Estimates for ideal, clean interfaces

compound & theory & remark & result \\
\hline
P-6m2 NbN(10-10) on Fm-3m SnF3(100) & surrogate r2SCAN+rVV10 & this method failed a lab check: work of separation & work per unit area to separate the interface into two free surfaces 0.81 J/m² \\
antiperovskite Ti$_{3}$InN(111) grown on monoclinic Zn$_{2}$V$_{2}$O$_{7}$(110) & surrogate r2SCAN+rVV10 & this method failed a lab check: work of separation & work per unit area to separate the interface into two free surfaces 3.01 J/m² \\
Pa-3 CuS2(100) on R-3m Ba2NF(10-14) & surrogate r2SCAN+rVV10 & this method failed a lab check: work of separation & work per unit area to separate the interface into two free surfaces 1.38 J/m² \\
Im-3m V(110) on P42/mnm MgF2(110) & surrogate r2SCAN+rVV10 & this method failed a lab check: work of separation & work per unit area to separate the interface into two free surfaces 0.93 J/m² \\
hexagonal TiB$_{2}$(0001) grown on hexagonal Pd$_{2}$Si(0001) & surrogate r2SCAN+rVV10 & - & work per unit area to separate the interface into two free surfaces 4.35 J/m² \\
Fm-3m KCl(110) on F-43m GaN(100) & surrogate r2SCAN+rVV10 & - & work per unit area to separate the interface into two free surfaces 0.83 J/m² \\
bcc Mo(110) grown on orthorhombic MoO$_{3}$(100) & surrogate r2SCAN+rVV10 & this method failed a lab check: work of separation & work per unit area to separate the interface into two free surfaces 2.51 J/m² \\
Cu(001) on WSi-ended W5Si3(110) (W5Si3 structure) & surrogate r2SCAN+rVV10 & this method has passed no lab check, and failed one on pairs that react & reversible work per unit area to separate the interface into two free surfaces 3.94 J/m² \\
cubic ScAl$_{3}$(100) grown on cubic ZnSe(110) & surrogate r2SCAN+rVV10 & this method failed a lab check: work of separation & work per unit area to separate the interface into two free surfaces 1.06 J/m² \\
tetragonal Mo$_{2}$B(001) grown on tetragonal Mn$_{3}$Ga(001) & surrogate r2SCAN+rVV10 & - & work per unit area to separate the interface into two free surfaces 5.13 J/m² \\
wurtzite-derived Mg$_{2}$PN$_{3}$(100) grown on cubic SrO(100) & surrogate r2SCAN+rVV10 & - & work per unit area to separate the interface into two free surfaces 1.48 J/m² \\
P63/mmc Co(10-11) on Aea2 Si2CN4(100) & surrogate r2SCAN+rVV10 & this method failed a lab check: work of separation & work per unit area to separate the interface into two free surfaces 2.02 J/m² \\
cubic GaAs(110) grown on PbFCl-type NdSF(001) & surrogate r2SCAN+rVV10 & - & work per unit area to separate the interface into two free surfaces 0.64 J/m² \\
hexagonal Pm(0001) grown on fcc Al(111) & surrogate r2SCAN+rVV10 & - & work per unit area to separate the interface into two free surfaces 2.45 J/m² \\
CrB-type NiB(110) grown on tetragonal Sr$_{4}$As$_{2}$O(001) & surrogate r2SCAN+rVV10 & this method failed a lab check: work of separation & work per unit area to separate the interface into two free surfaces 1.43 J/m² \\
P4/nmm Ta2Se(001) on Pm-3m FeCo(110) & surrogate r2SCAN+rVV10 & - & work per unit area to separate the interface into two free surfaces 1.31 J/m² \\
P4/mmm TiAl(110) on Pm-3m SmRh(110) & surrogate r2SCAN+rVV10 & - & work per unit area to separate the interface into two free surfaces 2.89 J/m² \\
trigonal HfTe$_{2}$(0001) grown on trigonal BaZnO$_{2}$(10-10) & surrogate r2SCAN+rVV10 & this method failed a lab check: work of separation & work per unit area to separate the interface into two free surfaces 0.42 J/m² \\
P-6m2 ZrTe(10-11) on Cmce Ga(111) & surrogate r2SCAN+rVV10 & - & work per unit area to separate the interface into two free surfaces 2.02 J/m² \\
orthorhombic ScSi(111) grown on rhombohedral CdCN$_{2}$(01-12) & surrogate r2SCAN+rVV10 & this method failed a lab check: work of separation & work per unit area to separate the interface into two free surfaces 1.32 J/m² \\
P63/mmc Ru(10-10) on Pnma PtSi(011) & surrogate r2SCAN+rVV10 & - & work per unit area to separate the interface into two free surfaces 3.8 J/m² \\
Re(0001)/δ-MoN-type MoN(10−11) interface & surrogate r2SCAN+rVV10 & this method has passed no lab check, and failed one on pairs that react & reversible work per unit area to separate the interface into two free surfaces 4.7 J/m² \\
Rh(111)/fluorite-type PbF$_{2}$(111) interface & surrogate r2SCAN+rVV10 & this method failed a lab check: a work of adhesion's change between two substrates & reversible work per unit area to separate the interface into two free surfaces 0.92 J/m² \\
hexagonal Ta$_{2}$AlC(0001) grown on 6H SiC(0001)A & surrogate r2SCAN+rVV10 & this method failed a lab check: work of separation & work per unit area to separate the interface into two free surfaces 5.24 J/m² \\
cubic Ir(110) grown on orthorhombic Rb$_{2}$P$_{3}$(001) & surrogate r2SCAN+rVV10 & this method failed a lab check: work of separation & work per unit area to separate the interface into two free surfaces 0.78 J/m² \\
tetragonal InBi(001) grown on pyrochlore Gd$_{2}$Ti$_{2}$O$_{7}$(100) & surrogate r2SCAN+rVV10 & this method failed a lab check: work of separation & work per unit area to separate the interface into two free surfaces 0.51 J/m² \\
Ru(0001)/C40-type VSi$_{2}$(0001) interface & surrogate r2SCAN+rVV10 & this method has passed no lab check, and failed one on pairs that react & reversible work per unit area to separate the interface into two free surfaces 5.35 J/m² \\
monoclinic Ni$_{3}$Sn$_{4}$(100) grown on bcc Mo(100) & surrogate r2SCAN+rVV10 & - & work per unit area to separate the interface into two free surfaces 4.26 J/m² \\
Al(001)/Co2Si-type Ni$_{2}$Si(100) interface & surrogate r2SCAN+rVV10 & this method has passed no lab check, and failed one on pairs that react & reversible work per unit area to separate the interface into two free surfaces 3.1 J/m² \\
cubic NiAl(110) grown on tetragonal Cu$_{2}$CdSnS$_{4}$(001) & surrogate r2SCAN+rVV10 & this method failed a lab check: work of separation & work per unit area to separate the interface into two free surfaces 0.98 J/m² \\
cubic BaSnO$_{3}$(110) grown on monoclinic AlWO$_{4}$(20-1) & surrogate r2SCAN+rVV10 & - & work per unit area to separate the interface into two free surfaces 0.8 J/m² \\
TiN(001)/antifluorite-type Li$_{2}$O(111) interface & surrogate r2SCAN+rVV10 & this method failed a lab check: a work of adhesion's change between two substrates & reversible work per unit area to separate the interface into two free surfaces 0.86 J/m² \\